ML-r2SCAN+rVV10 with HSE06 band edges predicts that Fddd TiSi2(111) on Fm-3m GeTe(100) (remark: this method failed a lab check) has an n-SBH of 0.41 eV.
ML-r2SCAN+rVV10 with HSE06 band edges predicts that γ′-Cu$_{3}$Al (001) on a tetragonal SrTiN$_{2}$ (001) substrate (remark: this method failed a lab check) has an n-SBH of 0.33 eV.
ML-r2SCAN+rVV10 with HSE06 band edges predicts that Fm-3m LuN(100) on Ima2 Sr2In2O5(100) (remark: this method failed a lab check) has an n-SBH of 0.92 eV.
ML-r2SCAN+rVV10 with HSE06 band edges gives hexagonal Zr (10$\bar{1}$0) on a hexagonal BeO (10$\bar{1}$0) substrate, coincidence cell 3 (remark: this method failed a lab check) an n-SBH of 4.44 eV.
ML-r2SCAN+rVV10 with HSE06 band edges gives Fm-3m Al(111) on R-3m RbTmO2(0001) (remark: this method failed a lab check; 4f levels left out) an n-SBH of 4.36 eV.
ML-r2SCAN+rVV10 with HSE06 band edges predicts that cubic TiN (100) on a monoclinic MgV$_{2}$O$_{6}$ (001) substrate (remark: this method failed a lab check) has an n-SBH of 0.46 eV.
ML-r2SCAN+rVV10 with HSE06 band edges predicts that hexagonal TiB$_{2}$ (0001) on a tetragonal AgGaSe$_{2}$ (101) substrate (remark: this method failed a lab check) has an n-SBH of 0.24 eV.
ML-r2SCAN+rVV10 with HSE06 band edges predicts that Fm-3m Au(111) on I4/mmm La2O2Te(103) (remark: this method failed a lab check) has an n-SBH of 1.91 eV.